| formula | method | remark | Schottky barrier height for electrons [eV] |
|---|---|---|---|
| Ni4B3 on F-terminated diamond(111) | ML-r2SCAN with HSE06 band edges | this method failed a lab check | 0.9 |
| Mo₈P₅ in contact with GaN (10-10) | ML-r2SCAN with HSE06 band edges | this method failed a lab check | 0.9 |
| Cr₃Ga in contact with ZnO (10-10) | ML-r2SCAN with HSE06 band edges | this method failed a lab check | 0.0 |
| Rh₂Ge in contact with Ge (110) | ML-r2SCAN with HSE06 band edges | this method failed a lab check | 0.6 |
| WB₂ in contact with 3C-SiC (100) | ML-r2SCAN with HSE06 band edges | this method failed a lab check | 0.6 |
| TaPt₃ in contact with AlGaN₂ (0001) | ML-r2SCAN with HSE06 band edges | this method failed a lab check | 1.7 |
| Nb₂Se in contact with AlP (001) | ML-r2SCAN with HSE06 band edges | this method failed a lab check | 0.7 |
| Nb₂Se₃ in contact with AlP (001) | ML-r2SCAN with HSE06 band edges | this method failed a lab check | 0.8 |
| ReSi in contact with ZnO (0001) | ML-r2SCAN with HSE06 band edges | this method failed a lab check | -0.8 |
| LaSi₂ in contact with Ge (110) | ML-r2SCAN with HSE06 band edges | this method failed a lab check | 0.6 |
| ErPt3 on InAlAs2(110) | ML-r2SCAN with HSE06 band edges | this method failed a lab check; 4f levels left out | 0.6 |
| LaSe on Si(001), with segregated Ge | ML-r2SCAN with HSE06 band edges | this method failed a lab check | 0.5 |
| ScGa₂ in contact with ZnTe (001) | ML-r2SCAN with HSE06 band edges | this method failed a lab check | 1.0 |
| VRh in contact with Si (110), with Al segregation | ML-r2SCAN with HSE06 band edges | this method failed a lab check | 0.6 |
| Re in contact with α-Ga₂O₃ (0001) | ML-r2SCAN with HSE06 band edges | this method failed a lab check | 0.8 |
| WNi4 on GaAs(110) | ML-r2SCAN with HSE06 band edges | this method failed a lab check | 0.6 |
| NbTe₂ in contact with AlSb (001) | ML-r2SCAN with HSE06 band edges | this method failed a lab check | 1.0 |
| CrP2 on InAs(110) | ML-r2SCAN with HSE06 band edges | this method failed a lab check | -0.4 |
| WIr₃ in contact with InP (110) | ML-r2SCAN with HSE06 band edges | this method failed a lab check | 0.2 |
| MoN in contact with 6H-SiC (0001) | ML-r2SCAN with HSE06 band edges | this method failed a lab check | 1.1 |
| Pt3In on GaP(001) | ML-r2SCAN with HSE06 band edges | this method failed a lab check | 1.3 |
| Mo₂C in contact with Ga₂AsP (110) | ML-r2SCAN with HSE06 band edges | this method failed a lab check | 0.9 |
| Ag in contact with 4H-SiC (000-1) | ML-r2SCAN with HSE06 band edges | this method failed a lab check | 1.5 |
| W₂B in contact with c-BN (001) | ML-r2SCAN with HSE06 band edges | this method failed a lab check | 3.0 |
| Be in contact with SiGe (100) | ML-r2SCAN with HSE06 band edges | this method failed a lab check | 0.7 |
| VNi₂ in contact with c-BN (110) | ML-r2SCAN with HSE06 band edges | this method failed a lab check | 3.1 |
| Ni₂Si in contact with c-BN (110) | ML-r2SCAN with HSE06 band edges | this method failed a lab check | 2.9 |
| PdTe₂ in contact with ZnO (0001) | ML-r2SCAN with HSE06 band edges | this method failed a lab check | -0.5 |
| TiSi₂ in contact with GaN (000-1) | ML-r2SCAN with HSE06 band edges | this method failed a lab check | 0.6 |
| La₃In in contact with ZnTe (110) | ML-r2SCAN with HSE06 band edges | this method failed a lab check | 0.6 |
| Mg₂Er in contact with O-terminated diamond (100) | ML-r2SCAN with HSE06 band edges | this method failed a lab check; 4f levels left out | 3.9 |
| IrGe on AlP(110) | ML-r2SCAN with HSE06 band edges | this method failed a lab check | 0.9 |